Estimates for ideal, clean interfaces

[ML-estimated r2SCAN+rVV10] α-Ti3SiC2 (0001)/MoSi2-type OsAl2 (101) (remark: this method failed a lab check: work of separation): work of separation (WoS) = 3.83 J/m^2
[ML-estimated r2SCAN+rVV10] hexagonal cadmium (10-11)/cubic MgPd (110): work of separation (WoS) = 1.89 J/m^2
[ML-estimated r2SCAN+rVV10] hexagonal Sc5Si3 (10-10)/Heusler Co2MnGe (110): work of separation (WoS) = 3.58 J/m^2
[ML-estimated r2SCAN+rVV10] cubic cobalt monosilicide (100)/orthorhombic LaRh (010): work of separation (WoS) = 2.54 J/m^2
[ML-estimated r2SCAN+rVV10] α-Pt2Si (100)/cubic BaMoO3 (110): work of separation (WoS) = 1.45 J/m^2
[ML-estimated r2SCAN+rVV10] tetragonal molybdenum dioxide (100)/L21 Co2FeAl (100): work of separation (WoS) = 2.12 J/m^2
[ML-estimated r2SCAN+rVV10] F-43m BP(110) on F-43m TmNiSb(110): work of separation (WoS) = 2.25 J/m^2
[ML-estimated r2SCAN+rVV10] cubic iron(II,III) oxide (100)/orthorhombic vanadium monoboride (010): work of separation (WoS) = 4.65 J/m^2
[ML-estimated r2SCAN+rVV10] fcc thorium (100)/orthorhombic strontium hafnate (101) (remark: this method failed a lab check: work of separation): work of separation (WoS) = 1.41 J/m^2
[ML-estimated r2SCAN+rVV10] Fm-3m PtIn2(110) on Pm-3m TiTc(100): work of separation (WoS) = 2.92 J/m^2
[ML-estimated r2SCAN+rVV10] P63/mmc NiAs(10-10) on I4/mmm Pt2Si(101): work of separation (WoS) = 1.74 J/m^2
[ML-estimated r2SCAN+rVV10] cubic strontium oxide (100)/tetragonal AgIn5Se8 (001): work of separation (WoS) = 0.51 J/m^2
[ML-estimated r2SCAN+rVV10] tetragonal titanium aluminide (001)/wurtzite-derived Mg2PN3 (100) (remark: this method failed a lab check: work of separation): work of separation (WoS) = 2.04 J/m^2
[ML-estimated r2SCAN+rVV10] B2 HoRh (111)/cubic ZrRh3 (111): work of separation (WoS) = 3.6 J/m^2
[ML-estimated r2SCAN+rVV10] P4/nmm LaOF(001) on Pm-3m SrTiO3(110): work of separation (WoS) = 1.84 J/m^2
[ML-estimated r2SCAN+rVV10] cubic lanthanum monotelluride (100)/orthorhombic Pd3S (111): work of separation (WoS) = 2.37 J/m^2
[ML-estimated r2SCAN+rVV10] Fd-3m HfW2(110) on Fm-3m Co2MnSn(110): work of separation (WoS) = 4.37 J/m^2
[ML-estimated r2SCAN+rVV10] P3121 IrGe4(10-10) on I4/mcm Ni2B(101): work of separation (WoS) = 3.03 J/m^2
[ML-estimated r2SCAN+rVV10] hexagonal cadmium sulfide (10-10)/rhombohedral RbYS2 (11-20): work of separation (WoS) = 0.7 J/m^2
[ML-estimated r2SCAN+rVV10] film of magnesium (0001) on lanthanum phosphate (001) (monazite type) (remark: this method failed a lab check: a work of adhesion's change between two substrates): interfacial cleavage energy = 0.65 J/m^2
[ML-estimated r2SCAN+rVV10] film of silver (001) on Ti-terminated Ti2AlN (0001) (211 MAX type) (remark: this method has passed no lab check, and failed one on pairs that react): interfacial cleavage energy = 3.3 J/m^2
[ML-estimated r2SCAN+rVV10] cubic iron rhodium (110)/orthorhombic zinc orthostannate (001) [spinel (100)] (remark: this method failed a lab check: work of separation): work of separation (WoS) = 2.24 J/m^2
[ML-estimated r2SCAN+rVV10] P63/mmc Ti3SiC2(10-12) on Fddd TiSi2(111): work of separation (WoS) = 2.49 J/m^2
[ML-estimated r2SCAN+rVV10] orthorhombic barium metasilicate (001)/half-Heusler niobium iron antimonide (110): work of separation (WoS) = 0.74 J/m^2
[ML-estimated r2SCAN+rVV10] tetragonal tantalum tetratelluride (100)/cubic SrHg (110): work of separation (WoS) = 1.23 J/m^2
[ML-estimated r2SCAN+rVV10] P63/mmc Tm(0001) on R-3m NaHoS2(10-11) (remark: this method failed a lab check: work of separation): work of separation (WoS) = 1.78 J/m^2
[ML-estimated r2SCAN+rVV10] Fm-3m LaSe(100) on P63/mmc WB2(0001): work of separation (WoS) = 2.34 J/m^2
[ML-estimated r2SCAN+rVV10] hexagonal magnesium (0001)/monoclinic lanthanum disilicate (011) (remark: this method failed a lab check: work of separation): work of separation (WoS) = 0.86 J/m^2
[ML-estimated r2SCAN+rVV10] orthorhombic Ti6Ge5 (010)/trigonal lanthanum oxysulfide (01-11) (remark: this method failed a lab check: work of separation): work of separation (WoS) = 1.05 J/m^2
[ML-estimated r2SCAN+rVV10] tetragonal CuAu (001)/tetragonal hafnium dihydride (101): work of separation (WoS) = 2.92 J/m^2
[ML-estimated r2SCAN+rVV10] P63/mmc Hf(10-11) on P4/mmm CoPt(001): work of separation (WoS) = 5.25 J/m^2
[ML-estimated r2SCAN+rVV10] rhombohedral RbHoS2 (0001)/cubic gallium phosphide (111)B: work of separation (WoS) = 0.53 J/m^2